Estimates, from a fitted model

# ML-estimated band gap E_g [eV]; ML-estimated highest optical mode frequency [cm^-1]; ML-estimated melting point [kelvin]; ML-estimated zero-frequency dielectric constant
Al0.02Mg0.98Sb0.01Te0.99 | 3.32 280 1400 7.8
BaLa2Sn3Se10 | 1.26 240 1200 21
magnesium sulfite | 6.81 1100 1000 6.3
Zn0.9Mg0.1Se | 2.77 290 1600 9
Ga5As3.3Sb0.7P | 1.36 350 1300 13
Cs2Ag2GeS4 | 2.98 400 1000 9
Ba0.1Sr0.4PO3 (Pnma, #62) | 7.80 1200 1300 7.3
Mg4Ga5AgSe8S4 | 2.64 390 1300 9